melt-quenched amorphous B0.56Ti0.38Al0.06Ox was studied in ML-r2SCAN+rVV10 (remark: a learned potential made the glass), where its mass density (ρ) equals 2.78 g cm⁻³.
melt-quenched amorphous S0.93Se0.07 was studied in ML-r2SCAN+D3 (remark: a learned potential made the glass), where its formation energy per atom equals -0.01 eV atom⁻¹.
Within an ML model of the study of adsorption in HSE06+D4 (starting from r2SCAN's structures), the (110) surface of ScVN2 (P4/mmm) is found to have an adsorption energy E_ads of CO calculated using HSE06 with the D4 dispersion correction of -0.81 eV.
a Hf2Ga3/GaN (10-10) Schottky junction was studied in ML-r2SCAN with HSE06 band edges (remark: this method failed a lab check), where its n-type barrier height equals 0.68 eV.